Rough figures, taken from calculations and perturbed at random.

Using approximate r2SCAN+rVV10 with HSE06 band edges, we find that the valence-band edge of MoTe2 above that of SnS2 for the 2D heterostructure SnS2/MoTe2 (remark: unreliable, as it has next to no gap; this method failed a lab check: barrier for holes) is 2.20 eV.
Next is titanium-site aluminum paired with oxygen-site fluorine in tetragonal strontium titanium oxide (remark: sensitive to the host's soft mode; the perfect host can distort, which the reference lacks), where approximate r²SCAN puts the Eb (energy released on pairing) for Al_Ti′ + F_O• → (Al_Ti–F_O)× at 0.09 eV.
We consider hafnium-site lanthanum paired with an interstitial copper atom in monoclinic hafnium dioxide (P2_1/c, #14), for which the approximate r²SCAN (0/2-) transition level above the valence band is 4.0 eV.
Method: approximate HSE06; property: Em (3D); structure: vacancy-assisted diffusion of substitutional indium on boron sites in BAs (boron arsenide) (F-43m, #216, zinc-blende, q = -3) (remark: The r2SCAN search in 216 sites also met a path whose top is at only about 3.4 eV); value: about 4.05 eV.
Using approximate PBE0, we find that the Eb (energy released on pairing) for Ge_La′ + Ge_La• → (Ge_La–Ge_La)× for lanthanum-site germanium paired with lanthanum-site germanium in hexagonal lanthanum(III) oxide is about 0.59 eV.
With approximate r²SCAN, the binding energy between a solute atom and a vacancy (positive if favourable) for vacancy-assisted diffusion of substitutional silver on molybdenum sites in Mo (molybdenum) (Im-3m, #229, bcc) is 0.57 eV.
